Properties predicted by machine learning for real and hypothetical materials (not first-principles results):

* non-crystalline Fe-Co-Nb (18 at.% Co and 14 at.% Nb, balance Fe): ML-r2SCAN (remark: a learned potential made the glass) ρ 8.08 g/cm^3
* Te-Se-As glass (22 at.% Se and 15 at.% As, balance Te): ML-r2SCAN+rVV10 (remark: a learned potential made the glass) ρ 5.35 g/cm^3
* amorphous Al35Zr24Si23Hf18 oxide: ML-r2SCAN+rVV10 (remark: a learned potential made the glass) ρ 4.79 g/cm^3
* amorphous Ge94Sn6 oxide: ML-r2SCAN+rVV10 (remark: a learned potential made the glass) ρ 3.74 g/cm^3
* Se-Sb-P glass (21 at.% Sb and 10 at.% P, balance Se): ML-r2SCAN+rVV10 (remark: a learned potential made the glass) ρ 4.66 g/cm^3
* Se-Sb-Ge glass (29 at.% Sb and 15 at.% Ge, balance Se): ML-r2SCAN+rVV10 (remark: a learned potential made the glass) ρ 4.99 g/cm^3
* As-Ge-In glass (19 at.% Ge and 17 at.% In, balance As): ML-r2SCAN+rVV10 (remark: a learned potential made the glass) ρ 5.46 g/cm^3
* tantalum yttrium oxide glass (Ta₀.₈₇Y₀.₁₃O₂.₃₇): ML-r2SCAN+rVV10 (remark: a learned potential made the glass) ρ 7.37 g/cm^3